All results below come from a machine-learned surrogate that estimates what the named method would give; none is a calculation or measurement. Some random noise has been added.

With surrogate HSE06, the pair binding energy (neutral charge states, negative if unbound) for monolayer WS2 containing an adsorbed Ru atom and an added Zr atom on top of the layer as nearest neighbours is 2.84 eV.
System: a single H atom replacing O adjacent to Pd at an interstitial site in rutile GeO2; functional: surrogate HSE06; pairing energy (isolated neutral defects minus neutral pair, positive if bound): 4.4 eV.
In the case of the nearest-neighbour configuration of H at a site normally held by O and B at an interstitial site in bixbyite Sc2O3, the binding energy (drop in energy from two distant neutral defects to one neutral pair) from surrogate HSE06 is about 1.2 eV.
In surrogate HSE06, the defect-defect binding energy associated with the Cl_Se substitutional defect directly beside an added Zr atom on top of the layer in monolayer MoSe2 (remark: all defects neutral) is about 3.16 eV.
In the case of the Te-on-Se substitution and the N adatom in adjacent positions in the monolayer MoSe2 lattice, the binding energy (drop in energy from two distant neutral defects to one neutral pair) from surrogate HSE06 is 0.9 eV.
Surrogate HSE06 predicts the binding energy for an extra C atom between lattice sites as a nearest neighbour of C at an interstitial site in MgO (Fm-3m) (remark: all defects neutral) to be 3.90 eV.
